# ML estimates for real and hypothetical materials

ML-PBEsol run on Ca6Sc4Ni5C5 [P-6m2] finished: ΔEf = -0.3 eV/atom